At the ML-r²SCAN + spin-orbit coupling level, Rb4Fr2SbP (P-6m2) shows a valence spin splitting of 1.49 meV.
At the ML-r²SCAN level, CaYPt2Ga4 (Amm2) shows a daylight through a 10 nm film of 26.6 %.